Estimates, from a fitted model

For each compound: ML-estimated Youngs modulus [GPa]; ML-estimated highest phonon frequency [cm-1]; ML-estimated thermal conductivity k [W/(m K)]
Ba0.92Pd4Sb10.19Sn1.81: 87 187 6.6
DyRh₃C: 191 503 6.3
In₂CS: 100 644 11.5
cubic Cu₀.₃Au₀.₇ (space group Fm3̄m): 95 180 210
KTbSe₂: 60 184 2.67
Ta₀.₄Fe₀.₆: 272 347 7.7
Cu₂Ga₀.₁₁Ge₀.₈₉Se₃: 56 287 1.57
EuMn₂: 74 228 2.84